Tl2CdGeTe4 (I-42m), at 300 kelvin; ML-r²SCAN+rVV10; monoisotopic lattice thermal conductivity 0.38 W/m·K
BaSnGeSbAs (P42), temperature: 300; ML-r2SCAN; isotopically pure average lattice thermal conductivity at 300 K (r2SCAN, BTE) 0.48 W/m·K
Li2Zn2O3 (R-3m), temperature: 300; ML-r2SCAN; isotopically pure average lattice thermal conductivity at 300 K (r2SCAN, BTE) 6.5 W/m·K
Mg7Be14Al15N29 (I-4m2), at 300 kelvin; ML-r2SCAN; monoisotopic lattice thermal conductivity 27.1 W/m·K
La6Sc4Sn5Te20 (Pc); ML-r2SCAN; isotopically pure average lattice thermal conductivity at 300 K (r2SCAN, BTE) 0.61 W/m·K
BaLaBi2Se6 (P2_1/c), at 300 kelvin; ML-r²SCAN+rVV10; monoisotopic lattice thermal conductivity 0.75 W/m·K
MgSr7S8 (Cm), at 300 kelvin; ML-r2SCAN; monoisotopic lattice thermal conductivity 4.3 W/m·K
NaNdP4O12 (P63/m), at 300 K; ML-r2SCAN; monoisotopic lattice thermal conductivity 1.78 W/m·K
Ta2Si4O13 (C2/m); ML-r2SCAN; isotopically pure average lattice thermal conductivity at 300 K (r2SCAN, BTE) 7.2 W/m·K
diindium pentatelluride (In2Te5) (I4/m), temperature: 300; ML-r²SCAN+rVV10; isotopically pure average lattice thermal conductivity at 300 K (r2SCAN, BTE) 2.37 W/m·K
RbCuBeTe2 (P4/n), at 300 kelvin; ML-r2SCAN; monoisotopic lattice thermal conductivity 1.02 W/m·K
Fe-microcline (KFeSi3O8), at 300 kelvin; ML-r²SCAN+U; monoisotopic lattice thermal conductivity 1.83 W/m·K
KScF4 (P21/m); ML-r2SCAN; isotopically pure average lattice thermal conductivity at 300 K (r2SCAN, BTE) 1.90 W/m·K
InGaSiS (P-1), at 300 K; ML-r2SCAN; monoisotopic lattice thermal conductivity 9.0 W/m·K
MgScTiS4 (Pm), at 300 kelvin; ML-r2SCAN; monoisotopic lattice thermal conductivity 5.7 W/m·K
BeAlSiAs3 (Cc); ML-r2SCAN; isotopically pure average lattice thermal conductivity at 300 K (r2SCAN, BTE) 64 W/m·K
Mg2Si2As3P (C2); ML-r2SCAN; isotopically pure average lattice thermal conductivity at 300 K (r2SCAN, BTE) 18.0 W/m·K
CuGaSiSe4 (I-4), at 300 K; ML-r²SCAN+rVV10; monoisotopic lattice thermal conductivity 7.2 W/m·K
LaAuSn (F-43m), at 300 K; ML-r2SCAN; monoisotopic lattice thermal conductivity 2.34 W/m·K
Be2SnSiSb4 (I-4); ML-r2SCAN; isotopically pure average lattice thermal conductivity at 300 K (r2SCAN, BTE) 29.3 W/m·K
Al3Ge2As3 (R3m), at 300 K; ML-r2SCAN; monoisotopic lattice thermal conductivity 51 W/m·K
Ba2YO3Br (P4/nmm), at 300 kelvin; ML-r2SCAN; monoisotopic lattice thermal conductivity 1.86 W/m·K
Zn32S31 (P-43m), at 300 K; ML-r2SCAN; monoisotopic lattice thermal conductivity 19.4 W/m·K
KLiMnSe3O7 (Cc), at 300 kelvin; ML-r²SCAN+U; monoisotopic lattice thermal conductivity 1.03 W/m·K